These notes report only estimates from a machine-learned model of what the named methods would give, not calculations or measurements. Some random noise has been added.

If you need the relaxed separation work (lower of the values for leaving the impurity on the film or on the substrate) for an overlayer of CuAu(101) on monoclinic tungsten trioxide-type WO3(001) with a sheet density of 6.5e14 F atoms per cm² at the buried interface (remark: this method failed a lab check: a work of adhesion's change between two substrates), surrogate r2SCAN+rVV10 gives 0.88 J/m2.
Checked the surrogate HSE06 pair stabilization energy (energy saved by combining two neutral defects into a neutral complex) for a pair of adjacent defects in silicon comprising Al on a host lattice site and the Mo_Si substitutional defect and got 0.2 eV.
The defect-pair binding energy (all species neutral, positive for attraction) obtained with surrogate HSE06 for the nearest-neighbour pair of the H interstitial and Bi occupying one O site in α-quartz SiO2 is about 2.9 eV.
Note on Mg(0001)/rock salt-type MgO(001) with an amount of C equivalent to 1.44 ML between film and substrate (remark: not checked against measurements): work of separation (relaxed separated slabs minus the joined interface, per unit area, with the impurity on its preferred side) with surrogate r2SCAN is 0.02 J/m2.
Modelling the defect in silicon made by adding one Ag atom in an interstitial position to a vacancy with three Sn on neighbouring lattice sites with surrogate HSE06, one finds that the capture energy (drop in energy on adding one neutral interstitial to the neutral cluster) is 2.40 eV.
The short answer is that the surrogate HSE06 association energy (energy released on pairing, with all species neutral) for the nearest-neighbour configuration of the Bi-on-O substitution and the Br_O substitutional defect in TiO2 (I41/amd) is about 2.4 eV.
If you need the relaxed separation energy per unit area for the Ru(0001)/ZrC(110) (rock salt structure) boundary decorated with H impurities at 4.0e14 cm⁻² (remark: not checked against measurements), surrogate r2SCAN gives about 3.30 J/m².
In the surrogate HSE06 description of the nearest-neighbour pair of an extra Ta atom between lattice sites and one N atom in an interstitial position in Si, the binding energy (energy released when two neutral defects form a neutral pair) is about 2.1 eV.
Surrogate HSE06 pair dissociation energy (energy needed to split the neutral pair into isolated neutral defects) for one Na atom in an interstitial position immediately neighbouring substitutional Sr on the Ge site in germanium: 1.9 eV.
Using surrogate r2SCAN, we find that the work of adhesion (energy per area to part the interface into relaxed surfaces, leaving the impurity where the energy is lower) for Nb(110) deposited over 7.9 atoms of S per square nanometre on S-ended 211 MAX-type Ti2SC(0001) (remark: not checked against measurements) is about 0.1 J/m².
Density functional theory with surrogate HSE06 puts the pairing energy (isolated neutral defects minus neutral pair, positive if bound) for the nearest-neighbour pair of interstitial Li and substitutional Zr on the Si site in silicon at 0.6 eV.
For a system consisting of a single Al interstitial next to the Fe_Si substitutional defect in SiGe, ordered as zinc blende (the real alloy is random), the surrogate HSE06 neutral-pair binding energy (positive when the pair is more stable than its separate neutral parts) is 2.5 eV.
The surrogate HSE06 data give the neutral complex binding energy for Ru at an interstitial site and the Re_Al substitutional defect on neighbouring sites in Al2O3 (C2/m) as 2.83 eV.
The entry for the Zn_i defect next to Au occupying one Si site in silicon records the surrogate HSE06 defect binding energy (pair and separate parts all uncharged, positive means bound) as 1.45 eV.
System: the Mn interstitial next to H on the Ge sublattice in germanium (remark: all defects neutral); functional: surrogate HSE06; defect-defect binding energy: 3.2 eV.
The value we adopt for the surrogate HSE06 pair binding energy (neutral charge states, negative if unbound) of a defect pair in ZnS with a single Be atom replacing Zn next to a single O atom replacing S is about 0.7 eV.
In surrogate r2SCAN, the solute segregation energy (energy with the dopant at its preferred interface site less that with it in the semiconductor) associated with the ZrSi (FeB type)/Ge(001) interface with an interstitial vanadium atom (remark: an idealized interface) is -2.5 eV.
